Formula & Symmetry & System & Theory & Remark & Electron affinity [eV] \\
\hline
(110)-oriented YMnF$_5$ surface & C2/c & from the bulk band edges & ML-r2SCAN+U & - & 2.2 \\
AgBe2GaTe4 (110) & I-42m, tetragonal & from the bulk band edges & ML-HSE06 & - & 3.6 \\
(10$\bar{1}$4)-oriented Fr$_2$Tb$_3$Tl$_3$TeSe$_6$ surface & R$\bar{3}$m & from the bulk band edges & ML-HSE06 & 4f levels left out & 2.4 \\
(120)-oriented SnF$_2$ surface & Pnma & from the bulk band edges & ML-r2SCAN+rVV10 & - & 2.4 \\